We take the ML-estimated energy gap of CsSrBS4 to be 3.54 eV. We take the ML-estimated energy gap of Y0.9Ho0.1O2 to be 6.15 eV. We take the ML-estimated energy gap of Cd5Sr0.8La0.2S6O24 to be 5.84 eV. We take the ML-estimated energy gap of Rb2SeF6 to be 4.96 eV. We take the ML-estimated energy gap of BaZnCr2O8 to be 2.04 eV. We take the ML-estimated energy gap of Tl1.8Cs0.2Fe3S4 to be 0.47 eV. We take the ML-estimated energy gap of Na1.94Cs0.06CoP2H2O6 to be 2.87 eV. We take the ML-estimated energy gap of K6Ta0.7Nb3.3S25 to be 1.94 eV.